Surrogate-model predictions for known or invented materials

Q: What does ML-r2SCAN+rVV10 give for HgFrAs in P63/mmc, No. 194?
A: The absorption of a small sphere in water (700 to 1350 nm) is 4.58 μm²/μm³.

Q: What does ML-r2SCAN meta-GGA give for NiLa5O4 in Immm, No. 71?
A: The absorption of a small sphere in water (700 to 1350 nm) is 10.8 μm²/μm³.

Q: What does ML-r2SCAN meta-GGA give for Sr2Pt4Ge3Bi in P-4m2, No. 115?
A: The absorption of a small sphere in water (700 to 1350 nm) is 5.35 μm²/μm³.

Task: estimate the ML-r2SCAN meta-GGA result for Ir6Ag2Ga4Ti5F3 in Cmcm, No. 63.
Answer: absorption of a small sphere in water (700 to 1350 nm) 4.18 μm²/μm³

Task: estimate the ML-r2SCAN meta-GGA result for Sc6CP2Se3 in C2/m.
Answer: absorption of a small sphere in water (700 to 1350 nm) 10.9 μm²/μm³

Q: What does ML-r2SCAN meta-GGA give for RuSrTa2 in I4/mmm, No. 139?
A: The absorption of a small sphere in water (700 to 1350 nm) is 5.47 μm²/μm³.

Q: What does ML-r2SCAN meta-GGA give for Ru3Ti12Sc6CS26 in P21/c, No. 14?
A: The absorption of a small sphere in water (700 to 1350 nm) is 6.99 μm²/μm³.

Q: What does ML-r2SCAN meta-GGA give for Ga2Np in P63/mmc, No. 194?
A: The absorption of a small sphere in water (700 to 1350 nm) is 3.83 μm²/μm³.

Q: What does ML-r2SCAN meta-GGA give for SeMg2IrCu in P4/mmm, No. 123?
A: The absorption of a small sphere in water (700 to 1350 nm) is 6.24 μm²/μm³.

Task: estimate the ML-r2SCAN meta-GGA result for Cu5LaSi in P-62m, No. 189.
Answer: absorption of a small sphere in water (700 to 1350 nm) 5.06 μm²/μm³

Task: estimate the ML-r2SCAN meta-GGA result for Al3Mn in P-3m1, No. 164.
Answer: absorption of a small sphere in water (700 to 1350 nm) 3.63 μm²/μm³

Q: What does ML-r2SCAN meta-GGA give for ZnCo3Sc2 in R-3m, No. 166?
A: The absorption of a small sphere in water (700 to 1350 nm) is 4.76 μm²/μm³.